Estimated by a model fitted to DFT

{"formula": "P63/mmc MnSb(10-10) on P-6m2 MoC(10-10)", "xc": "estimated r2SCAN+rVV10", "work of separation [J/m²]": 2.5}